# Output of a DFT surrogate for known or invented materials

Task: estimate the ML-r2SCAN meta-GGA result for BeC2N4Zn [Pnma, No. 62] (calculated at 300 K).
Answer: isotopically pure lattice thermal conductivity 5.6 W/(m K)

Task: estimate the ML-r2SCAN with hybrid band edges result for the 4H-SiC/amorphous Si0.6Zr0.4O1.71P0.19 interface (remark: a learned potential made the glass; this method failed a lab check).
Answer: electron barrier 1.90 eV

Task: estimate the ML-r2SCAN meta-GGA result for Ag14Al7GaO16Rh2 [P4/nmm, No. 129].
Answer: shear modulus 57 GPa

Task: estimate the ML-r2SCAN+D4 result for As12Ga8O35S2Se3 [P-1, No. 2].
Answer: shear modulus 26.9 GPa

Task: estimate the ML-r2SCAN+rVV10 result for P6_3/mmc RhTe(10-10)/P-4m2 AlInAs2(112) [zincblende (110)] (remark: this method failed a lab check).
Answer: work of separation 0.87 J/m²

Q: What does ML-r2SCAN+rVV10 with HSE06 band edges give for V(110) on rock salt-structured LiF(001)?
A: The electron barrier is 5.02 eV.

Task: estimate the ML-r2SCAN meta-GGA result for I3Li7O2 [I4/mmm, No. 139] (calculated at 300 K).
Answer: isotopically pure lattice thermal conductivity 1.96 W/(m K)

Q: What does ML-r2SCAN meta-GGA give for amorphous SiO2 with a crystalline WYC2 metal gate (remark: a learned potential made the glass)?
A: The unrelaxed work of separation is 1.93 J/m².

Task: estimate the ML-r2SCAN meta-GGA result for a-B24Ca14Zr62 (remark: a learned potential made the glass).
Answer: density 5.08 g/cm³

Q: What does ML-r2SCAN meta-GGA give for the (10-10) surface of NbGeH [P-6m2]?
A: The surface energy is 2.01 J/m2.

Q: What does ML-r2SCAN meta-GGA give for C3Ti4Zn [P6_3/mmc, No. 194] (remark: without LO-TO splitting)?
A: The highest zone-center phonon frequency is 698 cm-1.

Q: What does ML-r2SCAN+U give for MnMo2Cl10 [P-1]?
A: The formation energy is -1.18 eV/atom.